Estimated by a model fitted to DFT

With ML-r2SCAN+rVV10, we obtain for P63/mmc NbSe2(0001) on P63/mmc Sr(0001) a work of separation of 2.18 J/m².
With ML-r2SCAN+rVV10, we obtain for the PrHg(110)/LaAsTe(001) interface (remark: this method failed a lab check: work of separation) a work of separation of 1.24 J/m².
Calculations on the Ti3SiC2(0001)/FeCo(110) interface with ML-r2SCAN+rVV10 yield a work of separation of 4.82 J/m².
Calculations on P63/mmc Sm(0001) on Fddd TiSi2(010) with ML-r2SCAN+rVV10 yield a work of separation of 2.76 J/m².